Estimates, from a fitted model

# ML-estimated Debye temperature [K]; ML-estimated volume per atom [Å³]; ML-estimated fusion temperature [K]; ML-estimated enthalpy of formation from the elements [eV/atom]
Pd2C, 273 12.3 1423 0.10
Ru4Cu3KO12, 510 10.5 1444 -1.12
Co1.25Ge0.9Si0.1, 411 12.6 1252 -0.24
NbTiTaZrP, 346 17.3 2155 -0.71
ScPrGe3, 305 21 1452 -0.82
GdGePd, 258 19.6 1725 -1.00
PdN6, 226 14.4 414 0.71
CuSn2Pt, 231 19.2 1063 -0.37
ZnScGe, 396 17.7 1549 -0.66
Bi2Ti2Se7, 187 25 1143 -0.79
SnMgSrP2S6, 253 23 1045 -0.95
TaBiSe2, 148 24 1387 -0.69
CuSb2, 238 23 763 -0.03
Ge2CuCo2, 402 12.9 1200 -0.16
Zn2Hf4O, 273 16.9 1874 -1.00
Pd5Al5Ti3Dy2, 327 17.1 1612 -0.79